Machine-learning estimates, not calculations

compound & functional & remark & work of separation (WoS) [J/m²] \\
\hline
Fm-3m KBr(110)/P-4m2 InGaSb2(001) [zincblende (100)] & ML-estimated r2SCAN+rVV10 & - & 0.44 \\
Pm-3m TiRe(100)/C2/m Zn2V2O7(110) & ML-estimated r2SCAN+rVV10 & this method failed a lab check: work of separation & 2.66 \\
Pm-3n V3Sb(110)/Im-3m Ta(100) & ML-estimated r2SCAN+rVV10 & - & 5.03 \\
P4/mmm TiAl(001)/I-42m Cu2ZnSiTe4(001) & ML-estimated r2SCAN+rVV10 & this method failed a lab check: work of separation & 2.94 \\
P6_3/mmc Ru(10-11)/Pmmn Ag3Sn(100) & ML-estimated r2SCAN+rVV10 & - & 3.29 \\
I4/mcm Hf2Si(211)/P-6m2 NbN(10-12) & ML-estimated r2SCAN+rVV10 & - & 4.15 \\
Ibam Ba2ZnAs2(010)/Pn-3m SiC2N4(100) & ML-estimated r2SCAN+rVV10 & - & 0.88 \\
Fm-3m PaAs(100)/Pm-3m TiTc(100) & ML-estimated r2SCAN+rVV10 & - & 4.37 \\
P63/mmc Mg(10-10) on I4/mcm CoSn2(101) & ML-estimated r2SCAN+rVV10 & - & 1.4 \\
Fd-3m TiW(111) [bcc (111)] on I41/amd Sn(110) & ML-estimated r2SCAN+rVV10 & - & 3.17 \\
Pm-3m TmAu(110)/Pca2_1 HfO2(100) & ML-estimated r2SCAN+rVV10 & this method failed a lab check: work of separation & 1.81 \\
Cmcm HfTe5(010)/P-3m1 SnSe2(0001) & ML-estimated r2SCAN+rVV10 & this method failed a lab check: work of separation & 0.22 \\
P-43m Cu3TaSe4(100)/Fd-3m C(100) & ML-estimated r2SCAN+rVV10 & - & 1.25 \\
Pm-3m TbZn(110)/Fd-3m LuIr2(100) & ML-estimated r2SCAN+rVV10 & - & 3.61 \\
Cmc2_1 Ge2ON2(010)/P-1 Ca2V2O7(100) & ML-estimated r2SCAN+rVV10 & - & 1.52 \\
Cmcm NbB(001)/Pm-3m LaSn3(111) & ML-estimated r2SCAN+rVV10 & - & 2.56 \\